Rough figures, taken from calculations and perturbed at random

{"compound": "gallium mononitride (GaN)", "system": "gallium self-interstitial (Ga_i)", "method": "approximate hybrid DFT (HSE06)", "transition level above valence band (+3/+2) [eV]": 1.81}
{"compound": "alpha-quartz SiO2", "space_group": "P3221", "system": "Zr on Si's site next to interstitial H", "method": "approximate hybrid DFT (HSE06)", "transition level above valence band (+1/-1) [eV]": 4.89}
{"compound": "corundum (aluminum(III) oxide)", "system": "complex formed by hafnium replacing aluminum and carbon replacing oxygen (Hf_Al–C_O)", "method": "approximate hybrid DFT (HSE06)", "transition level above valence band (0/-1) [eV]": 4.22}
{"compound": "monoclinic HfO2", "space_group": "P21/c", "system": "In on Hf's site next to interstitial Cu", "method": "approximate hybrid DFT (HSE06)", "remark": "the host may rearrange around In_Hf–Cu_i(-2); the host may rearrange around In_Hf–Cu_i(-3); some electrons of In_Hf–Cu_i(-3) may be the host's own; a lower state of In_Hf–Cu_i(-3) may be missing", "transition level above valence band (-2/-3) [eV]": 4.99}
{"compound": "aluminium nitride (AlN)", "system": "nitrogen self-interstitial (N_i)", "method": "approximate hybrid DFT (HSE06)", "transition level above valence band (+3/+2) [eV]": 0.21}
{"compound": "4H-SiC", "space_group": "P63mc", "system": "B on C's site next to vanadium (V, which isn't a vacancy) on Si's site", "method": "approximate hybrid DFT (HSE06)", "remark": "at or just beyond a band edge in HSE06", "transition level above valence band (+1/0) [eV]": 0.49}
{"compound": "hafnium zirconate (HfZrO4)", "space_group": "#7", "system": "complex formed by a vacant oxygen site and nitrogen replacing oxygen (Vac_O–N_O), ordered alloy", "method": "approximate hybrid DFT (HSE06)", "remark": "N_O–v_O(+5) may not be converged; a level of N_O–v_O may be missing", "transition level above valence band (+5/+3) [eV]": 1.2}
{"compound": "diamond cubic Si", "space_group": "Fd-3m", "system": "In on Si's site next to Te on Si's site", "method": "approximate hybrid DFT (HSE06)", "transition level above valence band (+1/0) [eV]": 1.14}
{"compound": "baddeleyite (zirconium(IV) oxide)", "system": "complex formed by silicon replacing zirconium and hafnium replacing zirconium (Si_Zr–Hf_Zr)", "method": "approximate hybrid DFT (HSE06)", "remark": "some electrons of Hf_Zr–Si_Zr(-2) may be the host's own", "transition level above valence band (-1/-2) [eV]": 4.68}